Estimated by a model fitted to DFT

When La2Sn2O7(100) [Fd-3m] on SrWO4(001) [I41/a] is calculated with ML-r2SCAN+rVV10, the work per unit area to separate the interface into two free surfaces is 1.2 J/m2.

When Co(100) [Fm-3m] on Ti5Al2C3(0001) [R-3m] is calculated with ML-r2SCAN+rVV10, the work per unit area to separate the interface into two free surfaces is 4.84 J/m2.

When Ir3Si4(100) [Pnma] on Pd(110) [Fm-3m] is calculated with ML-r2SCAN+rVV10, the work per unit area to separate the interface into two free surfaces is 4.69 J/m2.

We ran ML-r2SCAN+rVV10 on P2/c MgWO4(11-1) on I-42d AgGaS2(101) and found that its work per unit area to separate the interface into two free surfaces is 0.46 J/m2.

We ran ML-r2SCAN+rVV10 on Cu2CdGeSe4(103) [I-42m] on Ba3P2O8(01-15) [R-3m] and found that its work per unit area to separate the interface into two free surfaces is 0.73 J/m2.

We ran ML-r2SCAN+rVV10 on MgWO4(110) [P2/c] on Lu2Ti2O7(100) [Fd-3m] and found that its work per unit area to separate the interface into two free surfaces is 1.15 J/m2.

We ran ML-r2SCAN+rVV10 on Cmcm AgCuS(100) on R-3m KDyS2(0001) and found that its work per unit area to separate the interface into two free surfaces is 0.52 J/m2.

When the interface between Ba(110) and rock salt-type HfC(110) is calculated with ML-r2SCAN+rVV10 (remark: this method has passed no lab check, and failed one on pairs that react), the reversible work per unit area to separate the interface into two free surfaces is 2.29 J/m2.

When the interface between Ce(001) and B-terminated CuAl2-type Ta2B(001) is calculated with ML-r2SCAN+rVV10 (remark: this method has passed no lab check, and failed one on pairs that react), the reversible work per unit area to separate the interface into two free surfaces is 3.48 J/m2.

When TiIr3(100) [Pm-3m] on RuO2(110) [P42/mnm] is calculated with ML-r2SCAN+rVV10, the work per unit area to separate the interface into two free surfaces is 3.89 J/m2.

When CoCr2O4(100) [Fd-3m] on Sr3Sn2O7(100) [Cmcm] is calculated with ML-r2SCAN+rVV10, the work per unit area to separate the interface into two free surfaces is 1.67 J/m2.

When InSe(0001) [P63/mmc] on CuInSe2(110) [I-42d] is calculated with ML-r2SCAN+rVV10, the work per unit area to separate the interface into two free surfaces is 0.19 J/m2.

When BaSrTi2O6(110) [I4mm] [perovskite (100)] on RuAl2(001) [Fddd] is calculated with ML-r2SCAN+rVV10, the work per unit area to separate the interface into two free surfaces is 1.55 J/m2.

We ran ML-r2SCAN+rVV10 on Ir2P(110) [Fm-3m] on InS(010) [Pnnm] (remark: this method failed a lab check: work of separation) and found that its work per unit area to separate the interface into two free surfaces is 1.79 J/m2.

We ran ML-r2SCAN+rVV10 on Fm-3m NaF(100) on R-3m NaRhO2(10-14) and found that its work per unit area to separate the interface into two free surfaces is 1.27 J/m2.

We ran ML-r2SCAN+rVV10 on YSe(100) [Fm-3m] on NbO(100) [Pm-3m] and found that its work per unit area to separate the interface into two free surfaces is 2.06 J/m2.